Machine-learning estimates, not calculations

Compound & Space group & System & Method & Migration barrier [eV] \\
\hline
ZrO2 & P42/nmc & C migration by the interstitial mechanism, tetragonal, charge -2 & estimated HSE06 hybrid DFT & 1.73 \\
orthorhombic yttrium fluoride & #62 & Nb$_{i}$ diffusion, neutral charge state & ML-estimated r2SCAN meta-GGA & 1.05 \\
zinc selenide (ZnSe) & - & Sb$_{i}$ diffusion, 3+ charge state & surrogate HSE06 hybrid DFT & 1.17 \\
BeO & P63mc & S migration by the interstitial mechanism, wurtzite, charge -2 & ML-r2SCAN meta-GGA & 2.19 \\
rutile tin dioxide & #136 & migration of the Cd$_{Sn}$–V$_{Sn}$ pair, 6- charge state & ML-r2SCAN meta-GGA & 2.04 \\
hexagonal lanthanum oxide & #164 & migration of the Cu$_{La}$–V$_{La}$ pair, 5- charge state & estimated HSE06 hybrid DFT & 1.3 \\
ZrSiO4 & I41/amd & In migration by the interstitial mechanism, zircon-type, charge +3 & ML-estimated HSE06 hybrid DFT & 0.43 \\
tetragonal tin monoxide & #129 & Pd$_{i}$ diffusion, 1+ charge state & ML-predicted r2SCAN meta-GGA & 0.54 \\
zinc blende boron nitride & #216 & migration of the Ca$_{B}$–V$_{B}$ pair, 4- charge state & surrogate r2SCAN meta-GGA & 3.44 \\
magnesium oxide (MgO) & - & Cd$_{i}$ diffusion, 2+ charge state & ML-predicted r2SCAN meta-GGA & 0.88 \\
monoclinic hafnium oxide & #14 & Fe$_{i}$ diffusion, 3+ charge state & ML-r2SCAN meta-GGA & 3.34 \\
indium phosphide (InP) & - & Ge$_{i}$ diffusion, 4+ charge state & ML-r2SCAN meta-GGA & 1.93 \\
3C-silicon carbide & #216 & migration of the Cd$_{Si}$–V$_{Si}$ pair, 4- charge state & ML-estimated r2SCAN meta-GGA & 4.18 \\
gallium antimonide (GaSb) & - & migration of the Ni$_{Ga}$–V$_{Ga}$ pair, neutral charge state & estimated r2SCAN meta-GGA & 1.4 \\
garnet YAG & #230 & Be$_{i}$ diffusion, 2+ charge state & estimated r2SCAN meta-GGA & 0.9 \\
WC-type tantalum nitride & #187 & migration of the B$_{Ta}$–V$_{Ta}$ pair & ML-predicted r2SCAN meta-GGA & 3.16 \\
θ-alumina & #12 & migration of the I$_{O}$–V$_{O}$ pair, 1- charge state & ML-estimated HSE06 hybrid DFT & 4.59 \\
anatase titanium dioxide & #141 & Cl$_{i}$ diffusion, 3+ charge state & surrogate r2SCAN meta-GGA & 1.42 \\
aluminum nitride (AlN) & - & migration of the Cd$_{Al}$–V$_{Al}$ pair, 4- charge state & ML-predicted r2SCAN meta-GGA & 2.4 \\
gold (Au) & - & F$_{i}$ diffusion & ML-r2SCAN meta-GGA & 0.34 \\
silicon (Si) & - & migration of the B$_{Si}$–V$_{Si}$ pair, 2- charge state & estimated HSE06 hybrid DFT & 2.19 \\
β-gallium oxide & #12 & migration of the As$_{Ga}$–V$_{Ga}$ pair, 3- charge state & ML-predicted HSE06 hybrid DFT & 2.92 \\
gallium phosphide (GaP) & - & Mn$_{i}$ diffusion, 2+ charge state & surrogate HSE06 hybrid DFT & 0.87 \\
gallium arsenide (GaAs) & - & migration of the Re$_{Ga}$–V$_{Ga}$ pair, 1- charge state & ML-estimated HSE06 hybrid DFT & 2.35 \\
zinc blende boron arsenide & #216 & Sb$_{i}$ diffusion, 1- charge state & ML-estimated r2SCAN meta-GGA & 1.54 \\
Sc2O3 & Ia-3 & vanadium migration by the interstitial mechanism, bixbyite, charge +2 & surrogate r2SCAN meta-GGA & 2.33 \\
β-silicon nitride & #176 & C$_{i}$ diffusion, 2+ charge state & surrogate r2SCAN meta-GGA & 0.99 \\
bixbyite indium oxide & #206 & migration of the P$_{O}$–V$_{O}$ pair, 1+ charge state & ML-HSE06 hybrid DFT & 2.23 \\
zinc blende ZnS & #216 & Nb$_{i}$ diffusion, neutral charge state & ML-r2SCAN meta-GGA & 1.19 \\
GeO2 & P42/mnm & vanadium migration by the interstitial mechanism, rutile, charge 0 & estimated r2SCAN meta-GGA & 0.84 \\
bulk 2H-tungsten diselenide & #194 & In$_{i}$ diffusion, 3+ charge state & estimated r2SCAN meta-GGA & 1.45 \\
GaN & P63mc & As migration by the interstitial mechanism, wurtzite, charge +1 & ML-estimated r2SCAN meta-GGA & 1.06 \\